Note: every value here is a machine-learned estimate of the named method's result; none was calculated or measured. Some random noise has been added.

For the Cu_i defect trapped by the vacancy-dopant cluster B2V in diamond cubic silicon, ML-hybrid DFT (HSE06) gives the incremental binding energy (separate cluster and interstitial minus the combined complex, all neutral) as 3.17 eV.
System: interstitial Ni next to interstitial Zr in α-Al2O3 (R-3c); functional: ML-hybrid DFT (HSE06); binding energy (positive if they attract) (between neutral defects): 1.3 eV.
The predicted relaxed work of separation (cost per unit area of detaching the film, with the impurity on the more favourable face) for Pd (001) on Y2O3 (110) with 10.1 carbon atoms per square nanometre trapped beneath the film (remark: this method failed a lab check: a work of adhesion's change between two substrates), using ML-r2SCAN+rVV10, is 1.8 J m⁻².
The ML-r2SCAN+rVV10 relaxed work of separation for α-cristobalite-structured SiO2 (001) coated with Ag (111), with carbon at a coverage of 0.85 ML at the boundary (remark: this method failed a lab check: a work of adhesion's change between two substrates) is 0.4 J m⁻².
Property: relaxed adhesion energy (work per area to split the interface, minimized over which surface keeps the impurity); system: the Mo (110)/Si-terminated CoSi (111) interface with carbon at a dose of 4.0e14 cm^-2 (remark: not checked against measurements); ML-DFT (r2SCAN) value: 3.8 J m⁻².
For a Cu_i-Sc_i pair in o-HfO2 (Pca21), ML-hybrid DFT (HSE06) gives the binding energy E_b (isolated defects minus complex) for neutral defects as about -0.17 eV.
The ML-r2SCAN+rVV10 result for the work of separation of LiNbO3 (11-20) coated with Rh (111), with fluorine at 2/3 monolayer coverage at the boundary (remark: this method failed a lab check: a work of adhesion's change between two substrates) is about 1.5 J m⁻².
Here the association energy (neutral pair from neutral constituents, > 0 is attractive) for bismuth replacing nitrogen paired with a sodium interstitial defect in 2H-AlN is given by ML-hybrid DFT (HSE06) as 0.1 eV.
Using ML-DFT (r2SCAN), we find that the interfacial work of separation for the W (110)-on-baddeleyite-structured HfO2 (-111) interface carrying 11.5 carbon atoms per square nanometre (remark: not checked against measurements) is 0.6 J m⁻².
Turning to Clᵢ–Hfᵢ in diamond-cubic germanium, the ML-hybrid DFT (HSE06) binding energy (positive if they attract) (between neutral defects) amounts to about 0.8 eV.
For the (S$_{i}$ + N$_{i}$) complex in diamond cubic Si (Fd-3m), ML-hybrid DFT (HSE06) gives the pairing energy (isolated defects minus complex) for neutral pair from neutral constituents as 1.1 eV.
Applied to a defect pair of selenium at the oxygen position and the scandium interstitial in rhombohedral lanthanum aluminate (No. 167), ML-hybrid DFT (HSE06) gives the association energy for neutral pair from neutral constituents (> 0 is attractive) as about 1.18 eV.
For the O_Ge-Zn_i associate in zinc-blende Si0.5Ge0.5 (ordered alloy), the binding energy (positive if they attract) (between neutral defects) at the ML-hybrid DFT (HSE06) level of theory is 2.80 eV.
Density functional theory with ML-hybrid DFT (HSE06) puts the Eb (neutral defects, energy cost of separating the pair) for the Liᵢ-Ta_Ca complex in calcium fluoride (CaF₂) (Fm3̄m, cubic) at 0.1 eV.
Property: interfacial work of separation (both surfaces relaxed, impurity retained by the one that binds it more strongly); system: an interface holding a sheet density of 1.4e15 oxygen atoms per cm² between Bi (0001) and Pd2Si (0001) (remark: this method has passed no lab check, and failed one on pairs that react); ML-r2SCAN+rVV10 value: about 0.93 J m⁻².
